Estimates for ideal, clean interfaces

NbPd3(001)/Rh(100) / ML-r²SCAN+rVV10 / work of separation per unit area: 6.49 J/m^2
LaTe(100)/Ta3Al2C(100) / ML-r²SCAN+rVV10 / work of separation per unit area: 1.88 J/m^2